ML estimates for real and hypothetical materials (not first-principles results).

Q: What does ML-r²SCAN give for Sc3Pd3In in R-3m?
A: The interband part of Im ε(ω) at a photon energy of 1.5 eV is 13.5.

Task: estimate the ML-r²SCAN result for CaAu2Zn in Pnma.
Answer: interband part of Im ε(ω) at a photon energy of 1.5 eV 18.9